# Approximate values from a learned model for materials that may not exist

## KPdPaS3 (Cmcm)
ML-r2SCAN with spin–orbit coupling results
band gap E_g including spin-orbit coupling (r2SCAN): 0.7 eV

## monoclinic ScPtSb (Cm, monoclinic)
ML-r2SCAN with spin–orbit coupling results
band gap E_g including spin-orbit coupling (r2SCAN): 0.4 eV

## monoclinic ZrTiCo2Sb2 (Pm, monoclinic)
ML-r2SCAN with spin–orbit coupling results
band gap E_g including spin-orbit coupling (r2SCAN): 1.2 eV

## LiGaTeS (Cc)
ML-r2SCAN with spin–orbit coupling results
band gap E_g including spin-orbit coupling (r2SCAN): 2.5 eV

## Mg3BeSb8Te16 (P-1)
ML-r2SCAN with spin–orbit coupling results
band gap E_g including spin-orbit coupling (r2SCAN): 0.6 eV

## monoclinic C7H19FZn2 (P2_1, monoclinic)
ML-r2SCAN with spin–orbit coupling results
band gap E_g including spin-orbit coupling (r2SCAN): 4.9 eV

## monoclinic Ba4InWReO12 (Cm, monoclinic)
ML-r2SCAN with spin–orbit coupling results
band gap E_g including spin-orbit coupling (r2SCAN): 2.3 eV

## tetragonal K3Zn2F7 (I4/mmm, tetragonal)
ML-r2SCAN with spin–orbit coupling results
band gap E_g including spin-orbit coupling (r2SCAN): 4.9 eV

## orthorhombic CaPtB14 (Imma, orthorhombic)
ML-r2SCAN with spin–orbit coupling results
band gap E_g including spin-orbit coupling (r2SCAN): 0.3 eV

## monoclinic ScBiS3 (P2_1/m, monoclinic)
ML-r2SCAN with spin–orbit coupling results
band gap E_g including spin-orbit coupling (r2SCAN): 1.1 eV

## triclinic Ca2ZnP2 (P1, triclinic)
ML-r2SCAN with spin–orbit coupling results
band gap E_g including spin-orbit coupling (r2SCAN): 1.2 eV

## tetragonal (NH4)4NiCl6 (P4/mnc, tetragonal)
ML-r2SCAN with spin–orbit coupling results
band gap E_g including spin-orbit coupling (r2SCAN): 2.3 eV

## orthorhombic Sr2PtO3 (Immm, orthorhombic)
ML-r2SCAN with spin–orbit coupling results
band gap E_g including spin-orbit coupling (r2SCAN): 0.6 eV

## trigonal K3Cd2ZnF9 (P-3m1, trigonal)
ML-r2SCAN with spin–orbit coupling results
band gap E_g including spin-orbit coupling (r2SCAN): 4.0 eV

## monoclinic CaICl (C2/m, monoclinic)
ML-r2SCAN with spin–orbit coupling results
band gap E_g including spin-orbit coupling (r2SCAN): 4.3 eV

## orthorhombic Rb2NO3F (Pnma, orthorhombic)
ML-r2SCAN with spin–orbit coupling results
band gap E_g including spin-orbit coupling (r2SCAN): 4.3 eV